Surrogate-model predictions

surrogate HSE06 predicts that Mo at a site normally held by Ga next to the S_O substitutional defect in β-Ga2O3 has a fixed-charge binding energy for Mo_Ga(+3) + S_O(0) → Mo_Ga–S_O(+3) of -0.1 eV.
ML-estimated HSE06 predicts that Al on Ga's site next to interstitial Cl in wurtzite GaN (remark: shallow levels aren't counted) has an energy of the 0/-1 transition above the valence band top of 2.53 eV.
surrogate HSE06 predicts that the I interstitial with charge -1 in Hf0.5Zr0.5O2 in hafnia's polar orthorhombic form, with Hf and Zr in alternate (001) planes has a migration barrier of 1.11 eV.
ML-estimated HSE06 predicts that the first-neighbour pair formed by an empty O lattice site and Se substituting for O in ceria (CeO2) in Fm-3m has a binding energy (positive if they attract) (Se_O(+4) + v_O(+2) → Se_O–v_O(+6)) of -0.23 eV.
surrogate HSE06 gives N on O's site next to Se on O's site in rutile GeO2 in P42/mnm a complex binding energy for total charge -1 of 0.1 eV.
ML-predicted HSE06 gives the Al-on-Si substitution next to Cl at a site normally held by C in 4H-SiC a charge-neutral pair binding energy of 3.68 eV.
estimated HSE06 gives a complex of H at an interstitial site and a single K atom replacing Be at nearest-neighbour separation in wurtzite BeO a binding energy when E_F lies at mid-gap of 1.93 eV.
ML-r2SCAN predicts that Ru in interstitial configuration carrying total charge +2 in C in Fd-3m (diamond-cubic) has an activation energy for migration of 3.61 eV.
ML-HSE06 predicts that S substituting for O and one Na atom in an interstitial position on neighbouring sites in monoclinic HfO2 in P21/c has a binding energy (positive if they attract) (S_O(0) + Na_i(+1) → S_O–Na_i(+1)) of 0.14 eV.
ML-predicted HSE06 gives a single Re atom replacing Ga adjacent to Re on the Ga sublattice in cubic GaAs (remark: shallow levels aren't counted) a E(0/-1) − E_VBM of 1.2 eV.
ML-predicted HSE06 gives Hf on the Al sublattice adjacent to Sb at a site normally held by Al in theta-Al2O3 in C2/m (remark: shallow levels aren't counted) a transition level for -2/-3 relative to the VBM of 6.55 eV.
ML-predicted HSE06 gives a vacancy of Zn next to interstitial Be in wurtzite ZnO in P63mc (remark: shallow levels aren't counted) a E_C − ε(+1/0) of 2.37 eV.
ML-predicted HSE06 predicts that gallium at a tin site paired with substitutional germanium on the tin sublattice in alpha-SnO in P4/nmm has a binding energy (positive if they attract) (Ga_Sn(+1) + Ge_Sn(0) → Ga_Sn–Ge_Sn(+1)) of 0.02 eV.
ML-HSE06 gives Ge in place of one La atom paired with Li replacing a La atom in hexagonal La2O3 a binding energy (positive if they attract) (Ge_La(-1) + Li_La(-2) → Ge_La–Li_La(-3)) of 0.16 eV.
ML-predicted HSE06 gives Mg at a site normally held by Al next to a single Co interstitial in wurtzite AlN (remark: shallow levels aren't counted) a ε(0/-1) referenced to the valence band edge of 5.11 eV.
ML-predicted HSE06 gives Re on the Zr sublattice and Ge at a site normally held by Zr on neighbouring sites in monoclinic ZrO2 in P21/c a binding energy evaluated at mid-gap of 0.35 eV.
estimated HSE06 predicts that Ag on In's site next to interstitial F in bixbyite In2O3 has a binding energy (attraction positive) for Ag_In(0) + F_i(-1) → Ag_In–F_i(-1) of 0.58 eV.
ML-HSE06 gives the Sr_Si-V_Si complex in HfSiO4 in I41/amd a fixed-charge binding energy for Sr_Si(-2) + v_Si(-1) → Sr_Si–v_Si(-3) of 1.06 eV.
ML-estimated HSE06 gives a complex of a single Se interstitial and an interstitial Cu atom at nearest-neighbour separation in 2H-WSe2 in P63/mmc a binding energy for Cu_i(+1) + Se_i(0) → Cu_i–Se_i(+1) of 0.13 eV.
ML-estimated HSE06 predicts that the Ca_Cd-Cl_i pair in zinc-blende CdTe in F-43m has a binding energy (positive if they attract) (between neutral defects) of 0.26 eV.
estimated HSE06 predicts that a single Sr atom replacing Y directly beside Cu at an interstitial site in bixbyite Y2O3 has a binding energy (Fermi level at mid-gap) of 0.4 eV.
ML-r2SCAN gives mobile interstitial Ru carrying total charge +3 in InGaAs2 in P-4m2 (ordered zinc-blende) an activation energy for migration of 1.08 eV.
ML-predicted HSE06 gives interstitial Fe next to interstitial Na in diamond cubic Si in Fd-3m (remark: shallow levels aren't counted) a +2/+1 ionization level above the VBM of 0.33 eV.
surrogate r2SCAN predicts that Sn(i)(+4) in zinc-blende ZnS has a long-range migration barrier of 1.76 eV.